{"formula": "Co (0001) on top of SrO (110) (rock salt structure)", "xc": "ML-r2SCAN+rVV10", "remark": "this method failed a lab check", "reversible work per unit area to separate the interface into two free surfaces [J/m²]": 1.48}